Machine-learning estimates, not calculations

Task: estimate the surrogate r²SCAN+rVV10 result for a film of AlInAs2 (112) [zincblende (110)] on zinc rhodium oxide (110).
Answer: ideal work of separation 2.81 J/m^2

Q: What does surrogate r²SCAN+rVV10 give for R-3m PtCoO2(11-20) on Fm-3m LiH(100) (remark: this method failed a lab check: work of separation)?
A: The ideal work of separation is 1.87 J/m^2.

Task: estimate the surrogate r²SCAN+rVV10 result for a film of scandium trialuminide (100) on SiC2N4 (100) (remark: this method failed a lab check: work of separation).
Answer: ideal work of separation 1.87 J/m^2

Task: estimate the surrogate r²SCAN+rVV10 result for a film of ruthenium dioxide (101) on dititanium oxide (01-11).
Answer: ideal work of separation 4.65 J/m^2

Q: What does surrogate r²SCAN+rVV10 give for Fm-3m VN(100) on P63/mmc Be(0001)?
A: The ideal work of separation is 1.58 J/m^2.

Q: What does surrogate r²SCAN+rVV10 give for a film of niobium (110) on potassium tetrachloroplatinate (001) (remark: this method failed a lab check: work of separation)?
A: The ideal work of separation is 0.21 J/m^2.

Task: estimate the surrogate r²SCAN+rVV10 result for a film of tin (110) on orthorhombic barium titanate (010) (remark: this method failed a lab check: work of separation).
Answer: ideal work of separation 0.68 J/m^2

Task: estimate the surrogate r²SCAN+rVV10 result for a film of CuAu (110) on niobium phosphide (001).
Answer: ideal work of separation 3.64 J/m^2

Q: What does surrogate r²SCAN+rVV10 give for a film of YIr2 (110) on tantalum nitride (10-11) [P-62m]?
A: The ideal work of separation is 3.58 J/m^2.

Q: What does surrogate r²SCAN+rVV10 give for a film of iridium oxide (100) on trinickel phosphide (110)?
A: The ideal work of separation is 2.15 J/m^2.

Task: estimate the surrogate r²SCAN+rVV10 result for Fm-3m Co2MnSi(110) on Im-3m W(111).
Answer: ideal work of separation 4.44 J/m^2

Q: What does surrogate r²SCAN+rVV10 give for a film of cobalt monoboride (210) on SmRh (100)?
A: The ideal work of separation is 3.9 J/m^2.